| formula | space group | method | remark | result |
|---|---|---|---|---|
| ML h-BN contacted by Cd(10-10) | - | ML-r2SCAN+rVV10 | - | W<sub>ad</sub> (unrelaxed) 0.31 J m-2 |
| HfNb on amorphous Al2O3 | - | ML-r2SCAN | a learned potential made the glass | W<sub>sep</sub> (unrelaxed) 3.61 J m-2 |
| CaWTaO<sub>6</sub> | C2/c, monoclinic | ML-r2SCAN+U | - | hole mass 9.5 m_0 |
| P63/mmc AgCoO2(0001) on F-43m InP(111)B | - | ML-r2SCAN+rVV10 with HSE06 band edges | - | barrier height for holes going from the film to the substrate -0.54 eV |
| amorphous Si7Ga8Se85 | - | ML-HSE06 | a learned potential made the glass | estimated band gap excluding tail states 2.09 eV |
| BiFeO<sub>3</sub>(11-20) [R3c]/Ba<sub>2</sub>ZnSb<sub>2</sub>(010) [Ibam] heterojunction | - | ML-r2SCAN+rVV10 with HSE06 band edges | - | barrier height for holes going from the film to the substrate -2.47 eV |
| ML ZrSe<sub>2</sub> contacted by Fe(110) | - | ML-r2SCAN+rVV10 | - | W<sub>ad</sub> (unrelaxed) 1.62 J m-2 |
| Ga<sub>2</sub>O<sub>3</sub>(0001) [R-3c]/SnS(100) [Pnma] heterojunction | - | ML-r2SCAN+rVV10 with HSE06 band edges | - | barrier height for holes going from the film to the substrate -2.87 eV |